CoZrTeO₆ (space group P3̄1c, #163) / ML-r2SCAN+U / vib. free energy (1000 K) -204 meV/atom
Rb₃Pa(O₂)₄ (space group I4̄2m, #121) / ML-r2SCAN meta-GGA / vib. free energy (1000 K) -329 meV/atom
RbBr (space group Pm-3m) / ML-r2SCAN+rVV10 / vib. free energy (1000 K) -592 meV/atom
AlSbO₃ (space group R3̄, #148) / ML-r2SCAN+rVV10 / vib. free energy (1000 K) -172 meV/atom
Sr(CH₃)₂(PH₄)₂ (space group Pbcn, #60) / ML-r2SCAN+rVV10 / vib. free energy (1000 K) 19 meV/atom
Bi2PbSnO6 (space group C2/c) / ML-r2SCAN+U / vib. free energy (1000 K) -317 meV/atom
Sr2ZnIrO6 (space group I4/m) / ML-r2SCAN meta-GGA / vib. free energy (1000 K) -273 meV/atom
Ca₅ZnO₆ (space group C2, #5) / ML-r2SCAN+U / vib. free energy (1000 K) -258 meV/atom
Y2In3Ga3Se12 (space group P-1) / ML-r2SCAN+rVV10 / vib. free energy (1000 K) -453 meV/atom
CaSc2GeO6 (space group Pc) / ML-r2SCAN meta-GGA / vib. free energy (1000 K) -191 meV/atom
Y₂Sn₃Sb₉S₉N₉ (space group Pnn2, #34) / ML-r2SCAN meta-GGA / vib. free energy (1000 K) -334 meV/atom
Ba₄Sr₄B₈Se₁₅O₅ (space group P2₁, #4) / ML-r2SCAN meta-GGA / vib. free energy (1000 K) -343 meV/atom